To the reader: each result here is what a machine-learned model estimates the named functional would give, not a calculation or measurement. Some random noise has been added.

The table lists the ML-HSE06 pair binding energy for one Pt atom in place of a host In atom and Hf at an interstitial site side by side in bixbyite In2O3 (remark: all defects neutral) as about 1.7 eV.
Within ML-HSE06, the defect-pair binding energy for Cl on the O sublattice paired with the Cl interstitial at nearest-neighbour distance in bixbyite Sc2O3 (remark: all defects neutral) comes to 3.4 eV.
For the binding energy (separated minus paired, all defects neutral) for InGaAs2 (P-4m2) containing the Cl-on-As substitution and one Zr atom in an interstitial position as nearest neighbours, the ML-HSE06 value is 0.9 eV.
The table lists the ML-HSE06 neutral-pair binding energy (positive when the pair is more stable than its separate neutral parts) for N on the O sublattice and substitutional Cr on the Ti site on neighbouring sites in TiO2 (P42/mnm) as about 1.5 eV.
If you need the association energy (energy released on pairing, with all species neutral) for anatase TiO2 with an extra Ti atom between lattice sites sitting right next to one Pd atom in an interstitial position, ML-HSE06 gives 0.5 eV.
When a pair of adjacent defects in Al2O3 (C2/m) comprising an interstitial B atom and an interstitial Cl atom (remark: all defects neutral) is treated with ML-HSE06, the pairwise binding energy is 6.0 eV.
With ML-HSE06, the pair stabilization energy (energy saved by combining two neutral defects into a neutral complex) for the nearest-neighbour pair of the Ti_i defect and a single Cr atom replacing Ce in CeO2 (Fm-3m) is 3.77 eV.
Going by ML-HSE06, the neutral binding energy (referenced to the two isolated neutral defects, positive if pairing is favoured) for interstitial Ni next to the Ni_i defect in bulk 2H-WS2 should be 0.8 eV.
The ML-HSE06 defect-pair binding energy (all species neutral, positive for attraction) for the Ni-on-Mo substitution adjacent to a single Ti adatom in monolayer MoSe2 is 4.05 eV.
Question: For interstitial Ta next to the Cd-on-Ca substitution in CaF2 (Fm-3m), what is the complex binding energy (sum of the two neutral formation energies minus that of the neutral pair) in ML-HSE06? Answer: about 1.2 eV.
For the pair dissociation energy (energy needed to split the neutral pair into isolated neutral defects) of one Li atom in place of a host Ti atom and an extra H atom between lattice sites in adjacent positions in the TiO2 (I41/amd) lattice, ML-HSE06 yields about 3.7 eV.
Property: binding energy (neutral pair relative to its separate neutral parts, positive if bound); system: substitutional Sn on the W site adjacent to the Au_i defect in bulk 2H-WSe2; ML-HSE06 value: 0.64 eV.
We report the ML-HSE06 pair binding energy for substitutional In on the La site immediately neighbouring the Hf-on-La substitution in La2O3 (P-3m1) (remark: all defects neutral) as about 0.57 eV.
With ML-HSE06, the neutral complex binding energy for the first-neighbour pair formed by a single Ru interstitial and an interstitial Fe atom in θ-Al2O3 is 2.0 eV.
Turning to a single Ge atom replacing Al and the Ru_i defect on neighbouring sites in Al2O3 (C2/m), the ML-HSE06 neutral complex binding energy amounts to 0.85 eV.
The neutral-pair binding energy (positive when the pair is more stable than its separate neutral parts) for an interstitial Cl atom and the Nb interstitial on neighbouring sites in GeO2 (P3121), according to ML-HSE06, is about 5.1 eV.
